Estimates for ideal, clean interfaces

{"compound": "NbB(001) (Cmcm) covered by NbAs(001) (I41md)", "method": "surrogate r2SCAN+rVV10", "work of separation [J/m²]": 4.7}
{"compound": "Na(110) coating on TaSi2(10−11) (C40 type)", "method": "surrogate r2SCAN+rVV10", "remark": "this method has passed no lab check, and failed one on pairs that react", "work of separation [J/m²]": 1.3}
{"compound": "Fm-3m Pt(100) on Pn-3m Cu2O(110)", "method": "surrogate r2SCAN+rVV10", "remark": "this method failed a lab check: work of separation", "work of separation [J/m²]": 2.5}
{"compound": "NiAl(110) coating on Ca-terminated CaSnO3(010) (orthorhombic perovskite type)", "method": "surrogate r2SCAN+rVV10", "remark": "this method failed a lab check: a work of adhesion's change between two substrates", "work of separation [J/m²]": 1.1}
{"compound": "CsCuO(010) (Cmcm) covered by CaCO3(10-11) (R-3c)", "method": "surrogate r2SCAN+rVV10", "work of separation [J/m²]": 0.8}
{"compound": "Pnnm CuSe2(010) on Cmc21 WP2(010)", "method": "surrogate r2SCAN+rVV10", "work of separation [J/m²]": 1.1}
{"compound": "BaS3(100) (P-421m) covered by Pb(100) (Fm-3m)", "method": "surrogate r2SCAN+rVV10", "remark": "this method failed a lab check: work of separation", "work of separation [J/m²]": 0.5}
{"compound": "GaSb(100) (F-43m) covered by Ti(10-10) (P63/mmc)", "method": "surrogate r2SCAN+rVV10", "remark": "this method failed a lab check: work of separation", "work of separation [J/m²]": 2.9}
{"compound": "Lu2Si2O7(110) (C2/m) covered by HfSi(001) (Pnma)", "method": "surrogate r2SCAN+rVV10", "remark": "this method failed a lab check: work of separation", "work of separation [J/m²]": 1.2}
{"compound": "PtAl(111) (P213) covered by Fe(100) (Im-3m)", "method": "surrogate r2SCAN+rVV10", "work of separation [J/m²]": 3.2}
{"compound": "P63/mmc PtSn(10-10) on Fm-3m LaP(100)", "method": "surrogate r2SCAN+rVV10", "remark": "this method failed a lab check: work of separation", "work of separation [J/m²]": 1.4}
{"compound": "PrMg(100) (Pm-3m) covered by La(100) (Fm-3m)", "method": "surrogate r2SCAN+rVV10", "work of separation [J/m²]": 1.6}